Estimated by a model fitted to DFT

Calculations on cubic CoAl(110) on top of cubic InP(100) with ML-r2SCAN+rVV10 (remark: this method failed a lab check: work of separation) yield a work of separation (WoS) of 2.5 J/m2.

Calculations on hexagonal Cd(0001) on top of cubic RbCaF3(100) with ML-r2SCAN+rVV10 (remark: this method failed a lab check: work of separation) yield a work of separation (WoS) of 0.3 J/m2.

Calculations on cubic BaNbO3(100) on top of monoclinic HfTe3(001) with ML-r2SCAN+rVV10 yield a work of separation (WoS) of 1.3 J/m2.

With ML-r2SCAN+rVV10, we obtain for cubic ScPt(111) on top of orthorhombic PbO(100) (remark: this method failed a lab check: work of separation) a work of separation (WoS) of 1 J/m2.

Calculations on orthorhombic Cu3Ge(001) on top of trigonal Ni2In3(10-10) with ML-r2SCAN+rVV10 yield a work of separation (WoS) of 2.3 J/m2.

With ML-r2SCAN+rVV10, we obtain for antiperovskite Na3OCl(100) on top of hexagonal LiO(10-12) a work of separation (WoS) of 1.2 J/m2.

With ML-r2SCAN+rVV10, we obtain for cubic NiAl(110) on top of orthorhombic Ni2Ge(100) a work of separation (WoS) of 3 J/m2.

Calculations on NiAs-type RhTe(10-10) on top of tetragonal FePt(001) with ML-r2SCAN+rVV10 yield a work of separation (WoS) of 3.1 J/m2.

With ML-r2SCAN+rVV10, we obtain for Im-3m Fe(100) on Fm-3m ScSe(100) a work of separation (WoS) of 2 J/m2.

Calculations on bcc Cr(100) on top of fcc Au(111) with ML-r2SCAN+rVV10 yield a work of separation (WoS) of 3.2 J/m2.

With ML-r2SCAN+rVV10, we obtain for orthorhombic PtGeSe(010) on top of cubic MgSe(100) a work of separation (WoS) of 0.4 J/m2.

Calculations on cubic RuAl(111) on top of cubic LiZn(111) with ML-r2SCAN+rVV10 yield a work of separation (WoS) of 3.9 J/m2.